compound	symmetry	system	functional	remark	result
Rb3H6Se3ClF2	Cmme	-	ML-HSE06	-	estimated bandgap 4.00 eV
Cs2(N3)I	P4/mbm	-	ML-r²SCAN and r²SCAN+rVV10	-	high-frequency dielectric constant ε∞ 2.86
NaHF2	R-3m	-	ML-r2SCAN	-	static k value 5.14
Ba2Zr3O8	C2/m	(100) surface	ML-r2SCAN	-	ionisation energy 3.29 eV
CuTmO3 (copper thulium oxide)	R-3c	-	ML-HSE06	-	high-frequency dielectric constant ε∞ 8.5
Pd3U2Ge3 (palladium uranium germanide)	Cmcm	-	ML-r2SCAN	-	modulus of elasticity in shear 42.8 GPa
Mo with Pd in solid solution (650 K)	-	-	ML-r2SCAN	-	free energy of solute segregation to grain boundaries -1.16 eV
monolayer PtS2 supported on Ru (10-10)	-	-	ML-r²SCAN+rVV10 with HSE06 band edges	this method failed a lab check	n-type Schottky barrier 1.60 eV
junction between Si0.40625Ge0.5Sn0.09375 and Si1−xGex (x = 0.71875) on Si(001)	-	-	ML-HSE06 + spin-orbit coupling	this method failed a lab check	Ec(second layer) - Ec(first layer) 0.11 eV
NaBr (100) covered by MnPt (101)	-	-	ML-r²SCAN+rVV10 with HSE06 band edges	this method failed a lab check	n-type Schottky barrier 2.07 eV
CoVSe5	P21/m	-	ML-r2SCAN	-	modulus of elasticity in shear 19.6 GPa
Ba3Cu2Ge4	C2/m	-	ML-PBEsol	-	modulus of elasticity in shear 30.6 GPa
Mg2SeS	P-4m2	-	ML-r2SCAN	-	r2SCAN electronic dielectric constant 4.02
K2NiF4-type Ba2ZrS4	-	-	ML-r²SCAN+rVV10	-	bulk elastic modulus 63 GPa
Mn2MoAl	Fm-3m	-	ML-r2SCAN	-	plasma frequency ωp 3.70 eV
glassy LaSiON (22.4 at.% La, 16.9 at.% Si, 47.4 at.% O and 13.4 at.% N)	-	-	ML-HSE06	a learned potential made the glass	estimated band gap including tail states 4.29 eV
Ta5Mn2Sn3O30 (tantalum manganese tin oxide)	C2	-	ML-r²SCAN+rVV10	-	estimated bandgap 1.57 eV
glassy aluminum yttrium tellurium oxide (Y/(Al+Y+Te) = 0.24, Te/(Al+Y+Te) = 0.24)	-	-	ML-r²SCAN with HSE06's shift	a learned potential made the glass; this method failed a lab check	estimated Tauc-plot optical bandgap 4.27 eV
Sm2Ir2Cu intermetallic	Immm	-	ML-r2SCAN	4f levels left out	estimated bandgap 0.00 eV
NdScO3 (100)/P (010) heterojunction	-	-	ML-r²SCAN+rVV10 with HSE06 band edges	4f levels left out	Ev(film) - Ev(substrate) -2.76 eV
Ba3P4 (110)/As2Te3 (001) heterojunction	-	-	ML-r²SCAN+rVV10 with HSE06 band edges	-	Ev(film) - Ev(substrate) -0.03 eV
amorphous Si76B24 oxynitride with 62% N	-	-	ML-r²SCAN+rVV10	a learned potential made the glass	material density 2.63 g/cm3
BaCdSiSe4	C2/m	-	ML-HSE06 with spin-orbit coupling where it matters, over all directions	-	electron band mass 0.55 m₀
GeSi2	R-3m	at 300 K	ML-r2SCAN	-	isotopically pure lattice thermal conductivity 78 W/m-K
SrCr10As6 (strontium chromium arsenide)	Pnma	(100) surface plane	ML-r2SCAN	-	DFT-r2SCAN adsorption energy of atomic hydrogen -0.80 eV
Ca2Sc2O5 (calcium scandium oxide)	C2/m	-	ML-r2SCAN	without LO-TO splitting	highest phonon wavenumber at q = 0 (without LO–TO splitting) 637 cm-1
Pb2CdMgBr8	I-4	-	ML-r²SCAN+rVV10	-	bulk elastic modulus 26.5 GPa
TiO2	Fm-3m	(111) surface, from the bulk band edges	ML-HSE06	-	ionisation energy 7.93 eV
monolayer SnS supported on ZrC (100)	-	-	ML-r²SCAN+rVV10	-	energy per unit area to separate the interface into unrelaxed slabs 0.91 J/m²
Zr6CuAs2 (zirconium copper arsenide)	P-62m	interchange of one As atom and one Cu atom, charge: 0	ML-r2SCAN	-	formation energy of a close antisite pair 1.13 eV
Na4Sr8InNb10ReO40	P4/m	-	ML-r2SCAN	-	estimated bandgap 1.86 eV
glassy Te-As-Se (22 at.% As and 7 at.% Se, balance Te)	-	-	ML-HSE06	a learned potential made the glass	estimated energy gap excluding band tails 1.26 eV